Compound & Space group & System & Theory & Remark & Result \\
\hline
a-Hf–Zr–Ge–O–N (29.8 at.% Hf, 6.9 at.% Zr, 1.5 at.% Ge, 32.8 at.% O and 29.1 at.% N) & - & - & ML-DFT (r2SCAN) & a learned potential made the glass & static dielectric constant 25.2 \\
amorphous Sr51Ga40Al9 oxide & - & - & ML-DFT (r2SCAN) & a learned potential made the glass & static dielectric constant 12.0 \\
La-Au-Ga compound La$_3$Au$_2$Ga$_4$ & No. 12 & - & ML-DFT (r2SCAN) & - & plasma frequency 2.77 eV \\
Ta2SbO7 & Cc & - & ML-r2SCAN+rVV10 & - & electron effective mass 1.57 electron masses \\
Ti$_3$Cd on amorphous HfO$_2$ & - & - & ML-DFT (r2SCAN) & a learned potential made the glass & unrelaxed work of separation 2.94 J/m² \\
C2H9BKN & P21/c & - & ML-r2SCAN+rVV10 & - & hole mass 8.6 m_e \\
sodium gallium antimonide (NaGaSb$_2$) & No. 14 & temperature: 300 & ML-r2SCAN+rVV10 & - & mean lattice thermal conductivity with one isotope of each element at 300 K by the Boltzmann equation in r2SCAN 1.23 W/(m K) \\
MgIn2GeN4 & Pc & - & ML-r2SCAN+rVV10 & - & estimated band gap 1.41 eV \\
Nb2BP & P63/mmc & (11-20) surface & ML-DFT (r2SCAN) & - & work function 3.65 eV \\
Sc4Cu11S11 & R3m & - & ML-optB86b-vdW & - & formation energy -0.88 eV per atom \\
Ag$_2$Bi$_2$Al$_2$S$_3$F$_8$ (0001) & No. 190 & from the bulk band edges & ML-r2SCAN+rVV10 & - & ionization energy 5.82 eV \\
C$_{10}$H$_{12}$N$_4$OS & No. 2 & - & ML-r2SCAN and r2SCAN+rVV10 & - & electronic permittivity 3.06 \\